Properties predicted by machine learning

Calculations on Pbcn Mo2C(010) on Fm-3m MgO(100) with ML-r²SCAN+rVV10 (remark: this method failed a lab check) yield a work per unit area to separate the interface into two free surfaces of 1.51 J/m^2.
With ML-HSE06, we obtain for the (11-20) surface of RbCrSe2 (space group R3m) (from the bulk band edges) an ionisation energy of 4.35 eV.
Calculations on S-site Se in BaSr$_{3}$Al$_{2}$Ag$_{2}$S$_{8}$ (space group Cm, no. 8) (in the growth environment that most promotes this defect) with ML-r²SCAN+rVV10 with HSE06 band edges (remark: further charges may be stable) yield a formation energy ΔE$_{f}$ with the Fermi level at the center of the bandgap of 0.25 eV.
Calculations on HfZn on amorphous SiO2 with ML-r2SCAN (remark: a learned potential made the glass; this method failed a lab check) yield an effective work function of the metal on the dielectric of 3.93 eV.
Calculations on YSi/diamond(110) with ML-r2SCAN yield a specific interfacial energy of 3.74 J/m^2.
With ML-r2SCAN, we obtain for Si5O4Se6 (space group I-4) a m$_{h}$ of 4.0 m₀.
With ML-HSE06, we obtain for FrRbMg$_{2}$Si$_{3}$O$_{9}$ (space group Pc, no. 7) an optical dielectric constant of 2.40.
With ML-r2SCAN, we obtain for Zr2Pd2GaBi (space group I-42d) a CBM effective mass of 0.65 m₀.